A machine-learned model estimated all of the following values to approximate the stated functional; they are not calculations or measurements. Some random noise has been added.

ML-predicted r²SCAN+rVV10 | Nb(110)/YF3(010) with 6.0e14 C atoms per square centimetre between film and substrate (remark: this method failed a lab check: a work of adhesion's change between two substrates) | work of adhesion (energy per area to part the interface into relaxed surfaces, leaving the impurity where the energy is lower) | about 0.8 J/m²
For the interfacial work of separation of a layer of Ba(110) on a substrate of VC(110) with 1.1e15 atoms/cm² of Cr sandwiched between them (remark: this method has passed no lab check, and failed one on pairs that react), ML-predicted r²SCAN+rVV10 yields 1.7 J/m².
For Ag(001) deposited over Zr at 10.7 atoms per nm² on C49-type TiSi2(111) (remark: this method has passed no lab check, and failed one on pairs that react), the relaxed work of separation expected from ML-predicted r²SCAN+rVV10 is 2.73 J/m².
The ML-predicted r²SCAN+rVV10 number for the relaxed separation energy per unit area of the interface between Mo(110) and PtSi(111) containing 9.0 atoms of S per square nanometre (remark: this method has passed no lab check, and failed one on pairs that react) is about 1.04 J/m².
We consider CuPd(110) bonded to tetragonal zirconia-type HfO2(101) with S at 13.4 atoms per nm² in between (remark: this method failed a lab check: a work of adhesion's change between two substrates), for which the ML-predicted r²SCAN+rVV10 work of separation after relaxation is 0.5 J/m².
For a system consisting of Cu(001)/ZrC(110) with 1.0e15 atoms/cm² of B between film and substrate (remark: this method has passed no lab check, and failed one on pairs that react), the ML-predicted r²SCAN+rVV10 work of separation after relaxation is about 2.51 J/m².
For the relaxed interfacial work of separation of Pb-terminated PbTiO3(100) covered first with N at a dose of 1.3e15 cm^-2 and then with Cr(110) (remark: this method failed a lab check: a work of adhesion's change between two substrates), ML-predicted r²SCAN+rVV10 yields 0.5 J/m².
Q: What is the ML-predicted DFT (r2SCAN) interfacial work of separation (both surfaces relaxed, impurity retained by the one that binds it more strongly) for Mo(110) on Co-terminated CoSi(111) with 9.0 atoms of B per square nanometre between them (remark: not checked against measurements)? A: about 3.80 J/m².
According to ML-predicted DFT (r2SCAN), the work of separation for the RuAl(110)/MoB2(10-14) interface with Mg at a coverage of 1/3 ML (remark: not checked against measurements) equals about 1.8 J/m².
Density functional theory with ML-predicted DFT (r2SCAN) puts the relaxed film-substrate work of separation for the Cu(111)/Sc-terminated ScB2(0001) stack with 9.1 B atoms per square nanometre between the layers (remark: not checked against measurements) at 3.53 J/m².
In ML-predicted DFT (r2SCAN), the relaxed work of separation (cost per unit area of detaching the film, with the impurity on the more favourable face) associated with Nb(110) on polar orthorhombic hafnia-type ZrO2(100) with 11.7 atoms/nm² of Si trapped beneath the film (remark: not checked against measurements) is about 1.1 J/m².
For CuPd(110) on rutile-type GeO2(110) with B at 0.38 monolayer coverage where the two meet (remark: not checked against measurements), we find the ML-predicted DFT (r2SCAN) relaxed work of separation to be about 1.27 J/m².
The entry for Ta(110) in contact with baddeleyite-type HfO2(-111) across an interface containing 4.6 atoms/nm² of B (remark: not checked against measurements) records the ML-predicted DFT (r2SCAN) relaxed separation work (lower of the values for leaving the impurity on the film or on the substrate) as 1.3 J/m².
Going by ML-predicted r²SCAN+rVV10, the interfacial work of separation for Sb(0001) on KCl(001) with a sheet density of 6.2e14 N atoms per cm² trapped beneath the film (remark: this method failed a lab check: a work of adhesion's change between two substrates) should be about 0.2 J/m².
Within the ML-predicted DFT (r2SCAN) approximation, the work of separation after relaxation for CuPd(110) on WO2(100) with S at a dose of 1.4e15 cm^-2 where the two meet (remark: not checked against measurements) takes the value 1.5 J/m².
Note that the ML-predicted r²SCAN+rVV10 work of separation for the Cu(001)/HfSiO4(101) interface with 12.9 atoms of Cl per square nanometre (remark: this method failed a lab check: a work of adhesion's change between two substrates) is 0.52 J/m².
Next is the interface between Cr(110) and TiB(101) containing Cl at an areal density of 5.8 nm^-2 (remark: not checked against measurements), where ML-predicted DFT (r2SCAN) puts the interfacial work of separation (both surfaces relaxed, impurity retained by the one that binds it more strongly) at 0.42 J/m².
Next is the Sn(100)/α-cristobalite-type SiO2(111) interface after the addition of 8.6e14 atoms/cm² of O (remark: this method failed a lab check: a work of adhesion's change between two substrates), where ML-predicted r²SCAN+rVV10 puts the relaxed work of separation (impurity left on the energetically preferred surface) at 0.93 J/m².
